ML-r2SCAN+rVV10 shifted to the HSE06 gap predicts that ZnMn2O8 (P-3) has a long-wavelength refractive index of 2.40.

ML-r2SCAN shifted to the HSE06 gap gives NaY3Fe2O8 (P-1) a long-wavelength refractive index of 1.96.

ML-r2SCAN shifted to the HSE06 gap gives GdCu2O4 (I41/a) a long-wavelength refractive index of 2.63.

ML-r2SCAN+rVV10 shifted to the HSE06 gap predicts that CaAs2S4 (P1) has a long-wavelength refractive index of 2.77.

ML-r2SCAN shifted to the HSE06 gap+SOC gives MnAlSi (C2/c) a long-wavelength refractive index of 4.14.

ML-r2SCAN+rVV10 shifted to the HSE06 gap gives Sn18H13AuFP (P-1) a long-wavelength refractive index of 3.30.

ML-r2SCAN shifted to the HSE06 gap gives K4CrCuO7 (I4) a long-wavelength refractive index of 2.00.

ML-r2SCAN+rVV10 shifted to the HSE06 gap gives TlGaS3 (C2/m) a long-wavelength refractive index of 2.60.

ML-r2SCAN+rVV10 shifted to the HSE06 gap gives La3Fe2N5O20 (Pc) a long-wavelength refractive index of 1.80.

ML-r2SCAN+U shifted to the HSE06 gap predicts that CuCd3O4 (C2/m) has a long-wavelength refractive index of 2.34.

ML-r2SCAN shifted to the HSE06 gap predicts that SbPO4 (antimony phosphate) (P21/c) has a long-wavelength refractive index of 1.89.

ML-r2SCAN+rVV10 shifted to the HSE06 gap gives RbTlWSe4 (P21/m) a long-wavelength refractive index of 2.59.